Estimates for ideal, clean interfaces

## Na (100) deposited on CdZnTe₂ (001) [zincblende (100)]
ML-estimated r2SCAN+rVV10 results
remark: this method failed a lab check: work of separation
work of separation: 0.8 J/m^2

## ZnSe (100) deposited on cubic PbTiO₃ (110)
ML-estimated r2SCAN+rVV10 results
work of separation: 1.1 J/m^2

## TaN (11-20) [P-6m2] deposited on HfRu (110)
ML-estimated r2SCAN+rVV10 results
work of separation: 3.8 J/m^2

## Ni₃Ge (111) deposited on YZn (111)
ML-estimated r2SCAN+rVV10 results
work of separation: 3.2 J/m^2